Estimated by a model fitted to DFT

| Crystal | Theory | Work of separation [J/m²] |
|---|---|---|
| BaS₃(101)/Bi₂O₂Te(101) interface | ML-r2SCAN+rVV10 | 0.5 |